Surrogate-model predictions

estimated r²SCAN+rVV10 predicts that the Pd3Te2(010)/SiS2(010) interface (remark: this method failed a lab check: work of separation) has a W_sep of 0.48 J m⁻². estimated r²SCAN+rVV10 predicts that the NiAl(110)/LaOS(201) interface (remark: this method failed a lab check: work of separation) has a W_sep of 1.47 J m⁻². estimated r²SCAN+rVV10 gives the KF(100)/BaSe(100) interface a W_sep of 0.3 J m⁻². estimated r²SCAN+rVV10 gives Im-3m Cr(110) on Pm-3n W(110) a W_sep of 4.61 J m⁻². estimated r²SCAN+rVV10 predicts that the TaRu(101)/ZrIr3(110) interface has a W_sep of 5.42 J m⁻². estimated r²SCAN+rVV10 predicts that the Pt(100)/FeS2(100) interface (remark: this method failed a lab check: work of separation) has a W_sep of 2.81 J m⁻². estimated r²SCAN+rVV10 gives the Y2BiO2(103)/TaB2(10-12) interface a W_sep of 2.01 J m⁻². estimated r²SCAN+rVV10 predicts that the MgCl2(0001)/MgRh2O4(111) interface has a W_sep of 0.52 J m⁻². estimated r²SCAN+rVV10 gives the TaNi3(100)/Au(111) interface a W_sep of 3.48 J m⁻². estimated r²SCAN+rVV10 predicts that the YAlO3(001)/SnSe(010) [Cmcm] interface has a W_sep of 0.48 J m⁻². estimated r²SCAN+rVV10 gives Pm-3m NdCd(100) on P63/mmc Zr(10-10) a W_sep of 2.52 J m⁻². estimated r²SCAN+rVV10 predicts that the LiPd(0001)/Ca5P3O12F(10-11) interface (remark: this method failed a lab check: work of separation) has a W_sep of 1.17 J m⁻². estimated r²SCAN+rVV10 predicts that the TaAs2(20-1)/TiC(100) interface has a W_sep of 1.37 J m⁻². estimated r²SCAN+rVV10 gives the Mg(0001)/InP(110) interface (remark: this method failed a lab check: work of separation) a W_sep of 1.07 J m⁻². estimated r²SCAN+rVV10 predicts that the TiC(100)/CsF(100) interface (remark: this method failed a lab check: work of separation) has a W_sep of 0.48 J m⁻². estimated r²SCAN+rVV10 gives the SiTe2(0001)/RbSmSe2(0001) interface (remark: this method failed a lab check: work of separation) a W_sep of 0.31 J m⁻². estimated r²SCAN+rVV10 gives Pnnm NiSb2(010) on Fm-3m Pt(100) a W_sep of 2.93 J m⁻². estimated r²SCAN+rVV10 predicts that the BaAu2P4(011)/Ca3SiO(110) interface has a W_sep of 1.68 J m⁻². estimated r²SCAN+rVV10 gives the Nd(0001)/CoSi2(111) interface a W_sep of 3.88 J m⁻². estimated r²SCAN+rVV10 predicts that the VRh3(111)/Pt(111) interface has a W_sep of 5.16 J m⁻². estimated r²SCAN+rVV10 gives Os(0001) in contact with Y2Si2O7(111) (remark: this method failed a lab check: a work of adhesion's change between two substrates) a W_sep of 0.95 J m⁻². estimated r²SCAN+rVV10 predicts that the Pt(111)/SrMg2As2(0001) interface (remark: this method failed a lab check: work of separation) has a W_sep of 2.39 J m⁻². estimated r²SCAN+rVV10 gives the WB(001)/Sb(0001) interface a W_sep of 1.38 J m⁻². estimated r²SCAN+rVV10 gives the Sb2Te(0001)/CuGaS2(110) interface (remark: this method failed a lab check: work of separation) a W_sep of 0.38 J m⁻². estimated r²SCAN+rVV10 predicts that R-3m NaScO2(0001) on F-43m SiGe(110) has a W_sep of 0.55 J m⁻². estimated r²SCAN+rVV10 gives the Mo2N(001)/PdCoO2(01-12) interface a W_sep of 2.63 J m⁻². estimated r²SCAN+rVV10 predicts that La(111) in contact with CaMoO4(112) (remark: this method failed a lab check: a work of adhesion's change between two substrates) has a W_sep of 1.68 J m⁻². estimated r²SCAN+rVV10 gives Fd-3m YPt2(111) on Pm-3m PrCd(100) a W_sep of 3.23 J m⁻². estimated r²SCAN+rVV10 gives the VNi3(001)/RbDyS2(0001) interface (remark: this method failed a lab check: work of separation) a W_sep of 0.42 J m⁻². estimated r²SCAN+rVV10 predicts that the Pt2Si(112)/SrHBr(001) interface (remark: this method failed a lab check: work of separation) has a W_sep of 0.38 J m⁻². estimated r²SCAN+rVV10 predicts that Pm-3m ErMg(110) on Cmcm Zr3AlN(010) has a W_sep of 2.83 J m⁻². estimated r²SCAN+rVV10 gives the Au(100)/Po(100) interface a W_sep of 1.28 J m⁻².